{"compound": "MoP(0001) (P-6m2)/LuVO4(100) (I41/amd) stack", "method": "ML-r²SCAN+rVV10 with HSE06 band edges", "remark": "this method failed a lab check", "n-type barrier height [eV]": 0.49}
{"compound": "TbZn(111) (Pm-3m)/PbTiO3(210) (P4mm) stack", "method": "ML-r²SCAN+rVV10 with HSE06 band edges", "remark": "this method failed a lab check; 4f levels left out", "n-type barrier height [eV]": 0.28}
{"compound": "Sn(101) (I41/amd)/CuAlO2(01-12) (R-3m) stack", "method": "ML-r²SCAN+rVV10 with HSE06 band edges", "remark": "this method failed a lab check", "n-type barrier height [eV]": 1.59}
{"compound": "IrO2(110) (P42/mnm)/RbLaSe2(10-14) (R-3m) stack", "method": "ML-r²SCAN+rVV10 with HSE06 band edges", "remark": "this method failed a lab check", "n-type barrier height [eV]": 1.76}
{"compound": "TaB(010) (Cmcm)/GaN(110) (F-43m) stack", "method": "ML-r²SCAN+rVV10 with HSE06 band edges", "remark": "this method failed a lab check", "n-type barrier height [eV]": 0.72}
{"compound": "PtSe2(0001) (P-3m1)/HfS2(0001) (P-3m1) stack", "method": "ML-r²SCAN+rVV10 with HSE06 band edges", "remark": "this method failed a lab check", "n-type barrier height [eV]": 0.29}
{"compound": "LaSb(100) (Fm-3m)/AlF3(0001) (R-3c) stack, fit 4", "method": "ML-r²SCAN+rVV10 with HSE06 band edges", "remark": "this method failed a lab check", "n-type barrier height [eV]": 2.51}
{"compound": "CuAu3(100) (Pm-3m)/Mg2NF(001) (I41/amd) stack, fit 2", "method": "ML-r²SCAN+rVV10 with HSE06 band edges", "remark": "this method failed a lab check", "n-type barrier height [eV]": 2.01}
{"compound": "PrMg(110) (Pm-3m)/Lu2O3(110) (Ia-3) stack", "method": "ML-r²SCAN+rVV10 with HSE06 band edges", "remark": "this method failed a lab check; 4f levels left out", "n-type barrier height [eV]": 1.11}
{"compound": "TaB2(0001) (P6/mmm)/GaN(11-20) (P63mc) stack, fit 2", "method": "ML-r²SCAN+rVV10 with HSE06 band edges", "remark": "this method failed a lab check", "n-type barrier height [eV]": 0.62}
{"compound": "YSi2(10-10) (P6/mmm)/InTaO4(010) (P2/c) stack", "method": "ML-r²SCAN+rVV10 with HSE06 band edges", "remark": "this method failed a lab check", "n-type barrier height [eV]": 1.25}
{"compound": "I4/m Nb5Te4(110) on P21/c As2Se3(010)", "method": "ML-r²SCAN+rVV10 with HSE06 band edges", "remark": "this method failed a lab check", "n-type barrier height [eV]": 0.74}
{"compound": "B13C2(01-15) (R-3m)/SrTiO3(110) (Pm-3m) stack", "method": "ML-r²SCAN+rVV10 with HSE06 band edges", "remark": "this method failed a lab check", "n-type barrier height [eV]": 0.11}
{"compound": "MgAu(110) (Pm-3m)/NaBr(100) (Fm-3m) stack", "method": "ML-r²SCAN+rVV10 with HSE06 band edges", "remark": "this method failed a lab check", "n-type barrier height [eV]": 1.79}
{"compound": "P63/mmc Ti2AlN(0001) on Pnma SrHfO3(010)", "method": "ML-r²SCAN+rVV10 with HSE06 band edges", "remark": "this method failed a lab check", "n-type barrier height [eV]": 1.31}
{"compound": "Co2Si(100) (Pnma)/KH(100) (Fm-3m) stack", "method": "ML-r²SCAN+rVV10 with HSE06 band edges", "remark": "this method failed a lab check", "n-type barrier height [eV]": 0.85}